glassy 50.8Y₂O₃·43.8SiO₂·5.5Al₂O₃; ML-DFT-r2SCAN (remark: a learned potential made the glass); zero-frequency dielectric constant 13.6
delafossite PtCoO₂ (01-12) contact on HfO₂ (010) (Pbca); ML-r²SCAN+rVV10 with HSE06 band edges (remark: this method failed a lab check); Schottky barrier Φn 2.64 eV
hexagonal Ho (10-11)/tetragonal PbTiO₃ (100) interface; ML-r²SCAN+rVV10 (remark: this method failed a lab check); interface separation energy 3.46 J/m²
cesium nickel chloride (P6₃/mmc); ML-DFT-HSE06; estimated band gap 4.52 eV
MnCoAs (F-43m); ML-DFT-r2SCAN; plasma frequency 4.55 eV
glassy 67In₂O₃·18Al₂O₃·15Ga₂O₃; ML-r²SCAN+rVV10 (remark: a learned potential made the glass); volumetric mass density 6.08 g/cm³
tetragonal ZnP₂ (001)/tetragonal WO₃ (001) interface, coincidence cell 2; ML-r²SCAN+rVV10 (remark: this method failed a lab check); interface separation energy 0.59 J/m²
Ac₃In₃ZrTe₈ (R-3m); ML-r²SCAN+rVV10; rigidity modulus 17.5 GPa
CuFeP4O12 (C2); ML-r²SCAN+U; hole eff. mass 23.3 m0
Ni₅IrGe₂ (Cmmm); ML-DFT-r2SCAN; rigidity modulus 95 GPa
In(SeO₃)(OH) (P-1), Ni dopant on an In site; ML-r²SCAN with HSE06 band edges (remark: further charges may be stable); transition level ε(+/0) measured from the VBM 0.98 eV
V3Sb9P8O44 (P21/c); ML-DFT-r2SCAN; hole eff. mass 23.4 m0
Fe2ZnGa3Ge2 (P-4m2); ML-DFT-r2SCAN; estimated band gap 0.00 eV
Ca₂CoCe₂O₇ (P-42₁m); ML-DFT-HSE06; formation energy from the elements -2.95 eV atom⁻¹
In₃LuS₆(10-11) surface (R-3), from the bulk band edges; ML-DFT-r2SCAN; ionisation energy 6.72 eV
KBiP2Se6 (R-3), F on Se's site, in the growth that favours it most; ML-r²SCAN+rVV10 with HSE06 band edges (remark: further charges may be stable); defect formation energy E^f for a mid-gap Fermi level 1.03 eV